## HfLaSbO$_{6}$ (P312)
ML-HSE06 results
remark: without LO-TO splitting
highest-frequency Γ mode without LO–TO splitting: 685 cm-1

## Be$_{3}$Hg$_{2}$Cu$_{2}$SiTe$_{8}$ (C2), point defect H$_{\mathrm{i}}$
an ML model of the study of a defect (r²SCAN, against HSE06's band edges) results
remark: further charges may be stable
E$_{form}$ (mid-gap Fermi level, growth conditions favoring the defect): 1.65 eV

## amorphous SiO$_{2}$/HfO$_{2}$ interface modified by an oxide layer of 50 at.% Ga and 50 at.% Gd on a cation basis
ML-r2SCAN results
remark: a learned potential made the glass; this method failed a lab check; the HfO2 is largely crystalline
ΔVt: -0.207 V

## Si$_{0.92}$La$_{0.08}$O$_{1.45}$N$_{0.34}$ glass
ML-r2SCAN results
remark: a learned potential made the glass
formation energy per atom (ΔE$_{f}$): -2.55 eV per atom